Estimates, from a fitted model

# ML-estimated forbidden gap [eV]; ML-estimated temperature of fusion [K]; ML-estimated Young's modulus [GPa]; ML-estimated Debye temperature Θ_D [K]; ML-estimated high-frequency dielectric constant
cubic HgCr2O0.08S3.92 (Fd-3m, cubic): 1.33 1467 80 242 8.3
CsAu3S1.8O0.2: 2.19 879 16.0 96.5 5.6
Pb2NiS5: 0.89 985 49.9 206 11.4
GaLiO4Ti: 3.84 1526 181 608 4.03
BSb0.98Bi0.02: 1.36 1447 189 455 11.0
NaAlGe3Se8: 2.43 878 34.2 196 6.0
Ag4O5S: 2.09 938 43.9 228 4.24
Y3Ge0.9Sn0.1CuS7: 2.45 1473 89 320 6.3